- glassy Ge52Sb17Te22Se9 (at.%): ML-r2SCAN+rVV10 (remark: a learned potential made the glass) density 5.47 g/cm³
- amorphous Fe78B12Hf10: ML-DFT-r2SCAN (remark: a learned potential made the glass) density 8.67 g/cm³
- glassy Si0.97Lu0.03O1.21N0.52: ML-r2SCAN+rVV10 (remark: a learned potential made the glass) density 2.71 g/cm³
- glassy TiO2–MgO (68 mol% TiO2, 32 mol% MgO): ML-r2SCAN+rVV10 (remark: a learned potential made the glass) density 3.74 g/cm³
- glassy BaO–SiO2–Nb2O5 (62.7 mol% BaO, 29.2 mol% SiO2, 8.1 mol% Nb2O5): ML-r2SCAN+rVV10 (remark: a learned potential made the glass) density 4.77 g/cm³
- Si$_{0.93}$Ba$_{0.07}$O$_{0.577}$N$_{0.902}$ glass: ML-r2SCAN+rVV10 (remark: a learned potential made the glass) density 3.06 g/cm³
- glassy TiO2–Ga2O3 (85.7 mol% TiO2, 14.3 mol% Ga2O3): ML-r2SCAN+rVV10 (remark: a learned potential made the glass) density 4.18 g/cm³
- amorphous Si41Li33Cu26 oxide: ML-r2SCAN+rVV10 (remark: a learned potential made the glass) density 3.05 g/cm³
- amorphous Se65La26In9 oxide: ML-r2SCAN+rVV10 (remark: a learned potential made the glass) density 4.82 g/cm³
- glassy Si0.4Al0.31Hf0.29O1.06N0.52: ML-r2SCAN+rVV10 (remark: a learned potential made the glass) density 5.14 g/cm³
- glassy Ge42Te16S42 (at.%): ML-r2SCAN+rVV10 (remark: a learned potential made the glass) density 3.92 g/cm³
- glassy Ge0.92W0.08O0.73N0.9: ML-r2SCAN+rVV10 (remark: a learned potential made the glass) density 4.92 g/cm³